NbMg3Ga2 [C2/m] was studied in ML-r2SCAN, where its heat of formation equals -0.2 eV atom⁻¹.
NaTh2AgSb2O2 [P-4m2] was studied in ML-r2SCAN, where its heat of formation equals -2.0 eV atom⁻¹.
Within ML-r²SCAN+U, Fr2Np2(PO4)F7 [P21/c] is found to have a heat of formation of -3.4 eV atom⁻¹.
Within ML-r2SCAN, SrAuGa2Sn [Imm2] is found to have a heat of formation of -0.5 eV atom⁻¹.
K2Li4VSbS8 [P-42m] was studied in ML-r²SCAN+rVV10, where its heat of formation equals -1.2 eV atom⁻¹.
P6H20CoN2O12 [P-1] was studied in ML-r²SCAN+U+rVV10, where its heat of formation equals -1.1 eV atom⁻¹.
Fr2PuBr5 [I4mm] was studied in ML-r²SCAN+U+rVV10, where its heat of formation equals -2.0 eV atom⁻¹.
Within ML-r2SCAN, LiInBiSb3 [Pnma] is found to have a heat of formation of -0.2 eV atom⁻¹.
Within ML-r2SCAN, Ca6Si2Bi [Immm] is found to have a heat of formation of -0.6 eV atom⁻¹.
Fe2SiAs3RhSe2 [P21/c] was studied in ML-r2SCAN, where its heat of formation equals -0.3 eV atom⁻¹.
Na3La(VO4)2 [C2/m] was studied in ML-r2SCAN, where its heat of formation equals -2.7 eV atom⁻¹.
Within ML-r2SCAN, CaAl2Ga2Co [C2/m] is found to have a heat of formation of -0.4 eV atom⁻¹.